# Machine-learning estimates for known or invented materials (not first-principles results)

Compound	Method	Remark	Result
Si27Sb30Te21S22 glass (at.%)	ML-r2SCAN+D3	a learned potential made the glass	predicted band gap Eg excluding band-tail states 1.31 eV
(SiO2)0.693(Al2O3)0.216(Sc2O3)0.092 glass	ML-DFT-HSE06	a learned potential made the glass	predicted electronic band gap taking tail states into account 5.63 eV
(SiO2)0.743(Sc2O3)0.093(MgO)0.164 glass	ML-DFT-HSE06	a learned potential made the glass	predicted electronic band gap taking tail states into account 5.63 eV
Te50Ge40Ga10 glass	ML-r2SCAN+D3	a learned potential made the glass	predicted band gap Eg excluding band-tail states 1.04 eV
Si4As35Se61 glass (at.%)	ML-r2SCAN+D3	a learned potential made the glass	predicted band gap Eg excluding band-tail states 1.77 eV
Ge10As47Sb10Se11S22 glass (at.%)	ML-DFT-HSE06	a learned potential made the glass	predicted band gap Eg excluding band-tail states 1.86 eV
amorphous Si35La32Ti19Ta14 oxide	ML-DFT-HSE06	a learned potential made the glass	predicted electronic band gap taking tail states into account 4.80 eV
amorphous Si68La32 oxide	ML-DFT-HSE06	a learned potential made the glass	predicted electronic band gap taking tail states into account 5.81 eV